Learned estimates of DFT results:

Within ML-r2SCAN+rVV10, amorphous Zn$_{16.1}$Sn$_{14.5}$Ga$_{9.7}$O$_{59.7}$ (remark: a learned potential made the glass) is found to have a density of 6.00 g/cm³.
Within ML-DFT-r2SCAN, amorphous Sc69Hf14B17 (remark: a learned potential made the glass) is found to have a density of 4.58 g/cm³.
amorphous Ta$_{22.4}$W$_{3.7}$Hf$_{2.3}$O$_{71.6}$ was studied in ML-r2SCAN+rVV10 (remark: a learned potential made the glass), where its density equals 7.26 g/cm³.
Within ML-r2SCAN+rVV10, amorphous Co72B24Zr4 oxynitride with 44% N (remark: a learned potential made the glass) is found to have a density of 4.72 g/cm³.
Within ML-r2SCAN+rVV10, amorphous P$_{20.4}$In$_{11.5}$O$_{68.2}$ (remark: a learned potential made the glass) is found to have a density of 3.83 g/cm³.
amorphous Ti91Co9 oxide was studied in ML-r2SCAN+rVV10 (remark: a learned potential made the glass), where its density equals 4.03 g/cm³.
Within ML-r2SCAN+rVV10, amorphous Ga$_{19}$Sn$_{14}$Zn$_{3.8}$Al$_{1.1}$O$_{62}$ (remark: a learned potential made the glass) is found to have a density of 5.86 g/cm³.
amorphous Mg85Mo15 oxynitride with 59% N was studied in ML-r2SCAN+rVV10 (remark: a learned potential made the glass), where its density equals 3.47 g/cm³.